| compound | symmetry | functional | K_0 [GPa] |
|---|---|---|---|
| La2YTe3 | P-62m, hexagonal | ML-r2SCAN | 59 |
| Tl2SeS | Fmmm | ML-r2SCAN+U+rVV10 | 32.3 |